Estimates for ideal, clean interfaces

compound, theory, remark, work of separation [J/m²]
P63/mmc InGaO3(11-20) on F-43m BeTe(110), estimated r2SCAN+rVV10, -, 0.98
TlInTe2 (110) with a MgSiAs2 (110) overlayer, estimated r2SCAN+rVV10, -, 0.97
PtGe (001) with a CoGe (110) overlayer, estimated r2SCAN+rVV10, -, 2.95
Pt3Sn (111) on a Na2O (111) (antifluorite type) substrate, estimated r2SCAN+rVV10, this method failed a lab check: a work of adhesion's change between two substrates, 0.79
Pm-3m YB6(111) on P-62m TaN(10-10), estimated r2SCAN+rVV10, -, 3.62
Pt3Sn(111) on Zr-ended ZrB2(0001) (aluminium diboride structure), estimated r2SCAN+rVV10, "this method has passed no lab check, and failed one on pairs that react", 4.86
Cs2TeCl6 (110) with a PdCoO2 (01-12) overlayer, estimated r2SCAN+rVV10, this method failed a lab check: work of separation, 0.42
Hf3Te2 (001) with an Os (10-11) overlayer, estimated r2SCAN+rVV10, -, 1.55
Sr (111) on a CoSi2 (111) (fluorite type) substrate, estimated r2SCAN+rVV10, "this method has passed no lab check, and failed one on pairs that react", 2.21
Au (100) with an Ag2F (10-10) overlayer, estimated r2SCAN+rVV10, -, 1.79
Mg2PN3 (100) with a ZrTe (10-11) overlayer, estimated r2SCAN+rVV10, this method failed a lab check: work of separation, 1.5
ScB2 (11-20) with a HoTe (100) overlayer, estimated r2SCAN+rVV10, -, 1.74
ZrSe2 (0001) with an Ag2MoO4 (111) overlayer, estimated r2SCAN+rVV10, -, 0.52
Pbam Ru5Si3(010) on Fm-3m Co2FeAl(111), estimated r2SCAN+rVV10, -, 4.27
Fddd TiSi2(111) on P6/mmm VB2(10-11), estimated r2SCAN+rVV10, -, 2.47
HgCdTe2 (100) [zincblende (110)] with a NbGe2 (10-11) overlayer, estimated r2SCAN+rVV10, this method failed a lab check: work of separation, 0.97
Fm-3m VN(100) on P4/mmm CuAu(001), estimated r2SCAN+rVV10, -, 2.75
Ti2GaC (0001) with a NdHg (111) overlayer, estimated r2SCAN+rVV10, -, 3.01
ThGe (100) with a Zr2Si (101) overlayer, estimated r2SCAN+rVV10, -, 2.32
Cu2CdSnS4 (103) with a Cu (110) overlayer, estimated r2SCAN+rVV10, this method failed a lab check: work of separation, 1.77
Fm-3m Al(111) on Pnma Cd2GeAs4(001), estimated r2SCAN+rVV10, this method failed a lab check: work of separation, 0.84
InSe (0001) [P-6m2] with an In6S7 (101) overlayer, estimated r2SCAN+rVV10, -, 0.24
cubic CuI (110) with an AlB2 (0001) overlayer, estimated r2SCAN+rVV10, this method failed a lab check: work of separation, 0.74
P63/mmc Zr3Al3C5(0001) on Pm-3m Ni3Ge(111), estimated r2SCAN+rVV10, -, 3.31
I4/mcm Nb5Si3(100) on I-43d Bi4Ge3O12(100), estimated r2SCAN+rVV10, this method failed a lab check: work of separation, 2.44
Pm-3m LaAlO3(110) on Fm-3m RbF(100), estimated r2SCAN+rVV10, -, 0.53
Cu2CdGeTe4 (103) with a CuScO2 (10-10) overlayer, estimated r2SCAN+rVV10, -, 0.63
SrMg2N2 (0001) with a CaMoO4 (101) overlayer, estimated r2SCAN+rVV10, -, 1.04
K2SiF6 (110) with a LaGaO3 (100) overlayer, estimated r2SCAN+rVV10, -, 0.54
BaMoO3 (100) with a NbO (100) overlayer, estimated r2SCAN+rVV10, -, 4.7
Ta5B6 (010) with a MnIr (112) overlayer, estimated r2SCAN+rVV10, -, 4.81
CoPt (100) with a bcc W (111) overlayer, estimated r2SCAN+rVV10, -, 5.29